Values estimated by a neural network.

[ML-DD-RSH-CAM] triclinic Bi3SbO7 in P-1, point defect Te_Sb (remark: further charges may be stable): transition level ε(+1/0) measured from the VBM = 3.0 eV
[ML-DD-RSH-CAM] scheelite lanthanum orthoniobate, point defect W_Nb (remark: further charges may be stable): transition level ε(+1/0) measured from the VBM = 5.1 eV
[ML-r2SCAN with HSE06 band edges] orthorhombic Zn2InPN4 in Pmn2_1, point defect V_In (remark: further charges may be stable): transition level ε(+1/0) measured from the VBM = 0.7 eV
[ML-DFT-HSE06] BaTiF6 in R-3m, Se on F's site (remark: further charges may be stable): transition level ε(+1/0) measured from the VBM = 3.8 eV
[ML-r2SCAN+rVV10 with HSE06 band edges] orthorhombic Ag2SnTeSe2 in Cmc2_1, point defect Sn_Ag (remark: further charges may be stable): transition level ε(+1/0) measured from the VBM = 0.7 eV
[ML-r2SCAN+rVV10 with HSE06 band edges] Pb4(CO3)Br6·H2O in P21/m, C vacancy (remark: further charges may be stable): transition level ε(+1/0) measured from the VBM = 0.8 eV
[ML-r2SCAN+rVV10 with HSE06 band edges] rhombohedral HgCdSeS in R3m, point defect H_i (remark: further charges may be stable): transition level ε(+1/0) measured from the VBM = 0.7 eV
[ML-r2SCAN with HSE06 band edges] triclinic Mg4ZrN4 in P-1, point defect Al_Mg (remark: further charges may be stable): transition level ε(+1/0) measured from the VBM = 2.4 eV
[ML-DD-RSH-CAM] alpha-magnesium orthogermanate, point defect As_Ge (remark: further charges may be stable): transition level ε(+1/0) measured from the VBM = 5.8 eV
[ML-DFT-HSE06] cubic magnesium selenide (MgSe) in F-43m, point defect Al_Mg (remark: further charges may be stable): transition level ε(+1/0) measured from the VBM = 3.5 eV
[ML-DD-RSH-CAM] tetragonal Ag5AlS4 in P-42_1m, point defect V_S (remark: further charges may be stable): transition level ε(+1/0) measured from the VBM = 0.8 eV
[ML-DFT-HSE06] triclinic Mn3(SeO3)4 in P-1, point defect H_i (remark: further charges may be stable): transition level ε(+1/0) measured from the VBM = 1.6 eV
[ML-DD-RSH-CAM] SnS2 in P-3m1, Cu on S's site (remark: further charges may be stable): transition level ε(+1/0) measured from the VBM = 2.0 eV
[ML-r2SCAN with HSE06 band edges] monoclinic Sr6Y2Ga4O15 in C2, point defect Si_Ga (remark: further charges may be stable): transition level ε(+1/0) measured from the VBM = 5.0 eV
[ML-r2SCAN with HSE06 band edges] monoclinic Mg3Al14O24 in Cm, point defect Cr_Mg (remark: further charges may be stable): transition level ε(+1/0) measured from the VBM = 4.0 eV
[ML-r2SCAN+rVV10 with HSE06 band edges] Hf4TeH4Se3Br4 in R3m, Br vacancy (remark: further charges may be stable): transition level ε(+1/0) measured from the VBM = 1.8 eV